# Output of a DFT surrogate for known or invented materials (not simulated directly)

* Ag₂Cl₅Pd (space group Cmcm, #63): ML-r2SCAN+rVV10 density 4.43 g/cm³